Machine-learning estimates, not calculations

Within surrogate r²SCAN+rVV10, P63/mmc LiO(0001) on P4/nmm BiOBr(001) is found to have a work of separation per unit area of 0.4 J m⁻².

P43212 ZnP2(001) on Pm-3m Sr3BiN(110) was studied in surrogate r²SCAN+rVV10, where its work of separation per unit area equals 0.8 J m⁻².